{"compound": "Ba2ZrTe4", "space_group": "I4/mmm", "system": "Te diffusing interstitially, path: the easiest", "method": "ML-HSE06 on a learned potential's paths", "migration barrier [eV]": 0.37}
{"compound": "C in Co at 550 K", "method": "ML-r²SCAN", "segregation free energy at grain boundaries (ΔF_seg) [eV]": -0.68}
{"compound": "glassy Al24.6Si7.8Zr6.6O51.2N9.8", "method": "ML-r²SCAN", "remark": "a learned potential made the glass", "εs": 10.3}
{"compound": "BaLaAgS3", "space_group": "P21", "system": "(10-1) facet", "method": "ML-r²SCAN", "E_vac − E_VBM [eV]": 4.54}
{"compound": "Zr2Co2Ge2C", "space_group": "C2/m", "method": "ML-r²SCAN", "plasma frequency [eV]": 2.86}
{"compound": "solid solution of indium in cobalt at a temperature of 450 K", "method": "ML-r²SCAN", "segregation free energy at grain boundaries (ΔF_seg) [eV]": -0.68}
{"compound": "Y4Al5Si2", "space_group": "P2/m", "system": "(001) facet", "method": "ML-r²SCAN", "r2SCAN-calculated adsorption energy E_ads for H2O [eV]": -0.82}
{"compound": "Ti4CN3", "space_group": "R-3m", "system": "(0001) facet", "method": "ML-r²SCAN", "work function Φ [eV]": 4.84}
{"compound": "interface between Fe3Ge and AlGaN2(000-1)", "method": "ML-r2SCAN with HSE06 band edges", "remark": "this method failed a lab check", "n-type barrier height [eV]": 1.98}
{"compound": "interface between ErSb and CdTe(001)", "method": "ML-r²SCAN", "interfacial energy [J/m^2]": -0.12}
{"compound": "Nd2GeO5", "space_group": "Pnna", "method": "ML-r²SCAN", "total (electronic + ionic) dielectric constant": 13.8}
{"compound": "Mo(110) bonded to PdCoO2(01−12)", "method": "ML-r2SCAN+rVV10", "remark": "this method failed a lab check", "work of separation [J/m^2]": 3.50}